Machine-learning estimates, not calculations

* Ni(100) [Fm-3m]/MgAs4(101) [P41212]: ML-r2SCAN+rVV10 (remark: this method failed a lab check: work of separation) work of separation 2.5 J/m²
* Fm-3m PtIn2(111) on Cmcm NiB(111): ML-r2SCAN+rVV10 work of separation 1.9 J/m²
* Nb3Si2(100) [P4/mbm]/Y2GeO5(10-1) [C2/c]: ML-r2SCAN+rVV10 (remark: this method failed a lab check: work of separation) work of separation 2 J/m²
* NbGe2(0001) [P6222]/ScRh3(111) [Pm-3m]: ML-r2SCAN+rVV10 work of separation 4.3 J/m²
* P63/mmc TaS2(0001) on P-6m2 NbN(10-12): ML-r2SCAN+rVV10 work of separation 2.7 J/m²
* Mo3Al2C(100) [P4132]/V3Sb(100) [Pm-3n]: ML-r2SCAN+rVV10 work of separation 4.7 J/m²
* I4/mcm Pt3Ge(112) on F-43m NdPdBi(110): ML-r2SCAN+rVV10 (remark: this method failed a lab check: work of separation) work of separation 2.6 J/m²
* Cu(001) on KTaO3(110) (cubic perovskite structure): ML-r2SCAN+rVV10 (remark: this method failed a lab check: a work of adhesion's change between two substrates) work of separation 0.9 J/m²
* Ge4As2Te7(0001) [R-3m]/BiOF(001) [P4/nmm]: ML-r2SCAN+rVV10 work of separation 0.3 J/m²
* anti-CdI2-type Ta2C(0001)/NiAl(110) interface: ML-r2SCAN+rVV10 (remark: this method has passed no lab check, and failed one on pairs that react) work of separation 4.5 J/m²
* WC(10-10) [P-6m2]/PaAs(100) [Fm-3m]: ML-r2SCAN+rVV10 work of separation 3 J/m²
* Zr2InN(10-10) [P63/mmc]/PtCoO2(01-12) [R-3m]: ML-r2SCAN+rVV10 work of separation 2.3 J/m²
* NdPdBi(100) [F-43m]/RuSi(100) [P213]: ML-r2SCAN+rVV10 work of separation 2.7 J/m²
* P-31m Ta2N(0001) on R-3m B6O(10-11): ML-r2SCAN+rVV10 (remark: this method failed a lab check: work of separation) work of separation 4.9 J/m²
* ZrIr3(100) [Pm-3m]/V2AlC(0001) [P63/mmc]: ML-r2SCAN+rVV10 work of separation 6.3 J/m²
* Ta3B2(100) [P4/mbm]/NiS(11-20) [R3m]: ML-r2SCAN+rVV10 work of separation 3.3 J/m²
* V(110) [Im-3m]/LaScO3(100) [Pnma]: ML-r2SCAN+rVV10 (remark: this method failed a lab check: work of separation) work of separation 2.6 J/m²
* Zr(10-10) [P63/mmc]/NiSi(011) [Pnma]: ML-r2SCAN+rVV10 work of separation 5.1 J/m²
* Pb3O4(100) [Pbam]/Sr3SiO(100) [Pnma]: ML-r2SCAN+rVV10 work of separation 1.8 J/m²
* TiB(001) [Pnma]/HfSe3(10-1) [P21/m]: ML-r2SCAN+rVV10 (remark: this method failed a lab check: work of separation) work of separation 2.8 J/m²
* W(100) [Im-3m]/CaBr2(100) [Pnnm]: ML-r2SCAN+rVV10 (remark: this method failed a lab check: work of separation) work of separation 0.8 J/m²
* Pm-3m TiRe(110) on I4/mmm In(101): ML-r2SCAN+rVV10 work of separation 3.1 J/m²
* AlB2(10-11) [P6/mmm]/CuGaSe2(101) [I-42d]: ML-r2SCAN+rVV10 (remark: this method failed a lab check: work of separation) work of separation 1 J/m²
* MoP(10-11) [P-6m2]/Sc2Se3(001) [Fddd]: ML-r2SCAN+rVV10 (remark: this method failed a lab check: work of separation) work of separation 1.3 J/m²